Rough figures, taken from calculations and perturbed at random.

What does approximate r2SCAN give for the E_seg per defect of Cu Σ11(113) GB + C_i (site 1) + C_i (site 3) in a ×3 cell? -0.24 eV.
With the approximate r2SCAN functional, the metastable (0/-1) CTL above the VBM for an In-site vacancy (V_In) in bixbyite indium oxide works out to 1.15 eV.
The approximate dielectric-dependent hybrid+SOC prediction for the ΔE_c (AgTa0.75Nb0.25O3 relative to AgNbO3) of the AgNbO3/AgTaxNb1−xO3 (x = 0.75) interface (substrate: PbGeO3(001)) (remark: this method failed a lab check: barrier for electrons) is 0.89 eV.
For a vertical ZrSe2/WSe2 heterostructure of monolayers, we find the approximate r2SCAN+rVV10 with HSE06 band edges ΔE_c (ZrSe2 relative to WSe2) to be about -1.66 eV.
Turning to SrN2O6(100) (Pa-3) grown on InPO4(011) (Cmcm), the approximate r2SCAN+rVV10 W_sep amounts to about 0.87 J/m².
In the approximate HSE06 description of C on As's site next to Zn on Ga's site in CuAu-I ordered InGaAs2 (P-4m2, an ordered alloy) (remark: at or just beyond a band edge in HSE06), the (-1/-2) CTL below the CBM is 0.42 eV.
In the approximate HSE06 description of Be on C's site next to O on C's site in C (Fd-3m), the (0/-1) CTL above the VBM is 2.40 eV.
Approximate HSE06 predicts the migration energy (E_m) parallel to [0 0 1] for P migration by the interstitial mechanism in Si3N4 (P63/m, β-phase, charge -1) to be about 0.90 eV.
[approximate HSE06+SOC] The ΔE_c (In0.625Al0.375As0.875P0.125 relative to In0.4375Al0.5625As0.875P0.125) for the In0.4375Al0.5625As0.875P0.125/In0.625Al0.375As0.875P0.125 interface (substrate: InP(001)) is about -0.37 eV.
In the case of NiSi3P4(101) (I-42m) covered by BaPd(010) (Cmcm) (remark: this method failed a lab check: a barrier's change between two metals on one substrate), the Φ_Bn from approximate r2SCAN+rVV10 with HSE06 band edges is about 0.80 eV.
